formula  space group  case  theory  remark  result
CaHg5Sb4 (calcium mercury antimonide)  P-3m1  -  ML-HSE  -  estimated band gap 0.00 eV
amorphous Ta35S34As31  -  -  ML-r2SCAN with HSE06's shift  a learned potential made the glass; this method failed a lab check  estimated Tauc band gap 2.06 eV
amorphous As68Mg32 oxide  -  -  ML-r²SCAN  a learned potential made the glass  estimated band gap (tail states included) 3.31 eV
Co(0001) on CaMoO4(001) (scheelite structure)  -  -  ML-r2SCAN+rVV10 with HSE06 band edges  -  Schottky barrier to the conduction band 0.72 eV
CrTi17O36 (chromium titanium oxide)  Cm  -  ML-r2SCAN, quasi-harmonic to first order  -  r2SCAN-calculated average linear thermal expansivity at T = 300 K 5.1 ×10⁻⁶ K⁻¹
Rb4ThMo4O16 (rubidium thorium molybdenum oxide)  C2/c  Th-site Ta  ML-HSE  further charges may be stable  transition level ε(+1/0) measured from the VBM 3.77 eV
Ba6SnNb4O18 (barium tin niobium oxide)  R-3m  Ba-site Sr, at the chemical potential limit most favorable to the defect  ML-r2SCAN with HSE06 band edges  further charges may be stable  defect formation energy E^f for a mid-gap Fermi level 0.27 eV
Pd3ZnIn4  Im-3m  (100) surface  ML-r2SCAN+rVV10  -  surface formation energy 1.03 J m⁻²
Ti3MoGa2 intermetallic  P-3m1  -  ML-r²SCAN  -  E_f -0.49 eV/atom
Al2As2CsGaTe2  I-4m2  -  ML-HSE06+D3  -  estimated band gap 1.55 eV
CaSe (calcium selenide)  Fm-3m  diffusion of interstitial Se, path: the easiest  ML-HSE06 on a learned potential's paths  -  diffusion barrier 0.19 eV
BaBiCF4O2  Ia-3  F vacancy  ML-r2SCAN with HSE06 band edges  further charges may be stable  transition level ε(+1/0) measured from the VBM 3.31 eV
V6Rh7Au6  C222  (131) surface  ML-r²SCAN  -  surface formation energy 1.70 J m⁻²
C6In4Te5  P-3m1  -  ML-r2SCAN+rVV10  -  estimated band gap 0.00 eV
palladium/AlGaN2 (0001) interface  -  -  ML-r2SCAN with HSE06 band edges  this method failed a lab check  Schottky barrier to the conduction band 2.26 eV
Ba3O7Sb2  I4/mmm  -  ML-r²SCAN  -  average linear thermal expansion coefficient at 300 K 13.6 ×10⁻⁶ K⁻¹
FeGaYF6 (iron gallium yttrium fluoride)  P-1  -  ML-r2SCAN+U and HSE06  -  clamped-ion dielectric permittivity ε(∞) 2.42
F6HK2Sc  Fm-3m  -  ML-r2SCAN+rVV10  -  modulus of elasticity in shear 20.8 GPa
tetragonal Ta2Ni (110)/rhombohedral lithium niobate (11-20)  -  -  ML-r2SCAN+rVV10 with HSE06 band edges  this method failed a lab check  Schottky barrier to the conduction band 0.66 eV
GaKO7P2  P2_1/c  -  ML-HSE  -  estimated band gap 6.75 eV
ZnGa2GeAs4  I-42m  (102) surface  ML-r2SCAN+rVV10  -  surface formation energy 0.86 J m⁻²
La4AgIn12 intermetallic  Im-3m  (100) facet  ML-r²SCAN  -  surface formation energy 0.83 J m⁻²
Ag6S3Se3Y2  R3m  -  ML-r2SCANh  -  clamped-ion dielectric permittivity ε(∞) 6.84
MgMnZn6 intermetallic  Pmm2  (001) facet  ML-r²SCAN  -  electron work function 4.11 eV